Surrogate-model predictions

formula, method, remark, W_sep [J m⁻²]
cubic Ac(100) on top of cubic YPd3(100), ML-estimated r2SCAN+rVV10, -, 3.4
Al(111)/SnO2-terminated BaSnO3(001) (cubic perovskite type) interface, ML-estimated r2SCAN+rVV10, this method failed a lab check: a work of adhesion's change between two substrates, 2.06
monoclinic TaSe3(001) on top of orthorhombic BaZnF4(010), ML-estimated r2SCAN+rVV10, this method failed a lab check: work of separation, 0.24
cubic YIr2(110) on top of hexagonal Ti2InN(0001), ML-estimated r2SCAN+rVV10, -, 5
cubic Rh2P(111) on top of cubic Mo3Al2C(110), ML-estimated r2SCAN+rVV10, -, 3.84
cubic Nb(110) on top of cubic VIr3(110), ML-estimated r2SCAN+rVV10, -, 6.01
Pm-3n V3Sb(100) on P41212 SiO2(100), ML-estimated r2SCAN+rVV10, this method failed a lab check: work of separation, 2.71
TiN(001) on B-ended ScB2(11−21) (aluminium diboride structure), ML-estimated r2SCAN+rVV10, "this method has passed no lab check, and failed one on pairs that react", 2.02
I4/mmm WSi2(001) on Fm-3m AgBr(100), ML-estimated r2SCAN+rVV10, this method failed a lab check: work of separation, 1.17
orthorhombic YSi(111) on top of trigonal PtTe2(0001), ML-estimated r2SCAN+rVV10, -, 1.12
cubic NbC(100) on top of cubic RbI(100), ML-estimated r2SCAN+rVV10, this method failed a lab check: work of separation, 0.35
hexagonal PdTe(10-11) on top of orthorhombic RuB2(100), ML-estimated r2SCAN+rVV10, -, 2.54